Estimated by a model fitted to DFT

Formula; Space group; Case; Theory; Result
wurtzite GaN; -; As on the Ga sublattice as a nearest neighbour of Zr occupying one Ga site; ML-predicted HSE06; neutral complex dissociation energy 0.47 eV
zinc-blende GaAs; -; complex of calcium replacing a gallium atom and an iron atom occupying a gallium site; surrogate HSE06; complex binding energy for total charge -1 0.09 eV
theta-Al2O3; C2/m; Y_Al substitution paired with an Y_Al substitution; surrogate HSE06; fixed-charge binding energy (q = 0) 0 eV
C; Fd-3m; interstitial oxygen beside a germanium atom occupying a carbon site; ML-predicted HSE06; complex binding energy for total charge 0 0.03 eV
bulk 2H-WS2; -; Ni on W's site next to Sn on W's site; ML-HSE06; binding energy (positive if they attract) (Fermi level at the conduction band's bottom) -1.2 eV
hexagonal La2O3; -; first-neighbour pair formed by Ta at a site normally held by La and Y at a site normally held by La; estimated HSE06; binding energy of the 0 complex 0.17 eV
rhombohedral LaAlO3; -; complex of Cl in place of one O atom and Mg in place of one La atom; estimated HSE06; binding energy (positive if they attract) (Cl_O(+1) + Mg_La(+1) → Cl_O–Mg_La(+2)) 0.93 eV
bixbyite In2O3; -; complex of niobium substituting for indium and a F_i interstitial; surrogate HSE06; fixed-charge binding energy for Nb_In(+2) + F_i(-1) → Nb_In–F_i(+1) 1.01 eV